Values estimated by a neural network for real and hypothetical materials (not first-principles results)

ML-r²SCAN+rVV10 with HSE06 band edges run on R-3c GaF3(0001)/Pnma Sr3GeO(010) heterojunction finished: barrier height for holes going from GaF3 to Sr3GeO = -6.4 eV
ML-r²SCAN+rVV10 with HSE06 band edges run on F-43m AlAs(100)/Pbcm PbO(100) heterojunction finished: barrier height for holes going from AlAs to PbO = 1.5 eV
ML-r²SCAN+rVV10 with HSE06 band edges run on Fd-3m C(110)/I-42d CuInSe2(110) heterojunction finished: barrier height for holes going from C to CuInSe2 = -0.4 eV
ML-r²SCAN+rVV10 with HSE06 band edges run on Pnma MoO3(100)/P6222 CrSi2(10-10) heterojunction, coincidence cell 2 finished: barrier height for holes going from MoO3 to CrSi2 = -2.5 eV